ML-r²SCAN+rVV10 gives rock-salt LiH(100) with a cubic Cu3VS4(110) overlayer (remark: this method failed a lab check) a work of separation of 0.7 J/m².

ML-r²SCAN with hybrid band edges gives SiGe covered by amorphous Zr0.9Hf0.1O2 (remark: a learned potential made the glass; this method failed a lab check) an electron barrier of 1.5 eV.

ML-r²SCAN+rVV10 with HSE06 band edges predicts that P-31m Ta2N(0001) on R-3m LiCoO2(0001) (remark: this method failed a lab check) has an electron barrier of 1.7 eV.

ML-r²SCAN with HSE06 band edges gives a substitutional Be impurity at the B site in hexagonal ScBO3 (#194) (remark: further charges may be stable) a transition level above valence band (0/-1) of 1.1 eV.

ML-r²SCAN gives cubic Ni2ZrIn (#225) a phonon-limited resistivity at 300 K of 48 μΩ cm.

ML-r²SCAN predicts that trigonal Ca15Sc5Ag16Pt16 (#149) has a bulk modulus of 80 GPa.

ML-r²SCAN on a learned potential's paths gives migration of the O vacancy in tetragonal In2SnO2 (#139) (path: the easiest) a migration barrier of 0.8 eV.

ML-r²SCAN gives the (12-1) surface of monoclinic LiSr2Mg2AlN4 (#11) an ionization energy of 2.8 eV.

ML-r²SCAN gives the (210) surface of cubic SrNb4O11 (#216) an ionization energy of 6.7 eV.

ML-r²SCAN predicts that an amorphous SiO2/HfO2 stack with an oxide layer whose cations are 50% dysprosium and 50% indium (remark: a learned potential made the glass; this method failed a lab check; the HfO2 is largely crystalline) has a threshold shift of -0.25 V.

ML-r²SCAN+rVV10 predicts that pyrochlore La2Sn2O7(100) with a tetragonal TiAlN2(001) [rock salt (100)] overlayer (remark: this method failed a lab check) has a work of separation of 2.4 J/m².

ML-r²SCAN gives the (001) surface of LaCo2 (Cmmm) a work function of 2.5 eV.

ML-r²SCAN predicts that Cs2NaKV2O7 (C2/m) has a hole mass of 8 m_e.

ML-r²SCAN+rVV10 gives TlYF6 (P21/c) a shear modulus of 25 GPa.

ML-r²SCAN+rVV10 gives cubic Ba4SiAs4 (#218) a mean lattice thermal conductivity with one isotope of each element at 300 K by the Boltzmann equation in r2SCAN of 1.5 W/(m K).

ML-HSE06 predicts that a Li monovacancy in tetragonal Li2ZnGeS4 (#82) (remark: further charges may be stable) has a transition level above valence band (0/-1) of 0.7 eV.